Mo2O11P2 [Pnma], chlorine at the oxygen position, defect formation energy minimized over growth conditions
functional: ML-r2SCAN with HSE06 band edges
remark: further charges may be stable
E_form (E_F at midgap): 0.56 eV